Crystal, Symmetry, Functional, Remark, Highest Γ-point phonon frequency [cm⁻¹]
ordered Mg1.5Cd1.5Ta2O8, No. 15, ML-r2SCAN0, without LO-TO splitting, 865
Fe3AlRbCs3Se8, No. 160, ML-r2SCAN+rVV10, without LO-TO splitting, 372
Cs2SnN6H12, No. 148, ML-r2SCAN, without LO-TO splitting, 3501
Cr2GaKO8, No. 12, ML-r2SCAN, without LO-TO splitting, 1036
Sr2BaGe3S9, No. 2, ML-r2SCAN+rVV10, without LO-TO splitting, 444
Ca4Ta2O9, P-3c1, ML-r2SCAN, without LO-TO splitting, 775
pyrochlore Ru2Lu2O7, -, ML-PBEsol+U, without LO-TO splitting, 727
Sb8Te3S9, P-1, ML-r2SCAN+rVV10, without LO-TO splitting, 323
RhCu4Zr4Pr3S16, No. 1, ML-r2SCAN+rVV10, without LO-TO splitting, 378
Na6GaAs3, P-1, ML-r2SCAN, without LO-TO splitting, 273
ordered ZnGe0.5Si0.5N2, No. 4, ML-r2SCAN, without LO-TO splitting, 867
TiBa2KO4F, No. 140, ML-r2SCAN, without LO-TO splitting, 781